Q: What does ML-DFT (r2SCAN) give for the neutral S vacancy (V_S) in Cu₂ZnIn₂S₅ (space group Cm) (S-rich)?
A: The E_f is 2.11 eV.